Estimates from a network trained on simulations for real and hypothetical materials:

At the ML-r²SCAN level, an isolated Cu impurity in Sc in P6_3/mmc shows an E_sol relative to the pure solute element of 0.23 eV.